Crystal; Space group; Case; Method; Ionization potential [eV]
CsGeBi; #36; (0 1 0) face; ML-DFT (r2SCAN); 2.46
ordered Sc0.25Al0.75N; #186; (10-13) face; ML-DFT (r2SCAN); 4.92
SrMo2O7; P1; (1-10) surface; ML-r2SCAN+rVV10; 7.51
ZrK2Te3; #14; (0 1 0) face; ML-DFT (r2SCAN); 3.70